Properties predicted by machine learning for possibly hypothetical materials (not calculations)

Calculations on SrVHTeO₆ (No. 14) with ML-r2SCAN meta-GGA yield a static dielectric constant of 10.7.